InZn3As3(100) surface in Pnma, orthorhombic by ML-r2SCAN+rVV10 → ionization potential 4.76 eV
zirconium tungstate(010) surface in P2/c, monoclinic by ML-DFT-r2SCAN → ionization potential 9.05 eV
C7H13IO5(001) surface in C2, monoclinic by ML-DFT-r2SCAN → ionization potential 5.56 eV
Mg3CdO4 in Pmmn, (100) surface by ML-r2SCAN+rVV10 → ionization potential 5.20 eV